Neither calculated nor measured, every value below is a machine-learned model's estimate of what the named method would find. Some random noise has been added.

The predicted binding energy (drop in energy from two distant neutral defects to one neutral pair) for the 1NN complex of interstitial O with the Li_i defect in polar orthorhombic HfO2, using ML-estimated HSE06, is 2.8 eV.
The neutral-pair binding energy (positive when the pair is more stable than its separate neutral parts) that ML-estimated HSE06 assigns to the Cr_i defect immediately neighbouring the C interstitial in Ge (Fd-3m) is 2.29 eV.
The table lists the ML-estimated r2SCAN relaxed work of separation (cost per unit area of detaching the film, with the impurity on the more favourable face) for Al(111) in contact with LiF(001) (rock salt structure) across an interface containing 8.1 C atoms per square nanometre (remark: not checked against measurements) as 0.36 J/m².
The ML-estimated r2SCAN+rVV10 result for the relaxed interfacial work of separation of the TiAl(101)/NiSi2(111) (fluorite structure) junction incorporating 3.0e14 atoms/cm² of C (remark: this method has passed no lab check, and failed one on pairs that react) is 2.6 J/m².
[ML-estimated HSE06] The association energy (energy released on pairing, with all species neutral) for a substitutional Na atom immediately neighbouring a substitutional Nb atom in Ge (Fd-3m) is 2.8 eV.
The ML-estimated HSE06 functional places the complex binding energy (sum of the two neutral formation energies minus that of the neutral pair) for a defect pair in monolayer WSe2 with a single W adatom next to an added Ni atom on top of the layer at 1.71 eV.
We report the ML-estimated HSE06 binding energy for the N_O substitutional defect and the Bi_Cu substitutional defect in adjacent positions in the Cu2O lattice (remark: all defects neutral) as 1.27 eV.
For an overlayer of Os(0001) on CrB-type VB(111) with a sheet density of 6.7e14 F atoms per cm² at the buried interface (remark: not checked against measurements), the relaxed film-substrate work of separation at the ML-estimated r2SCAN level of theory is 0.4 J/m².
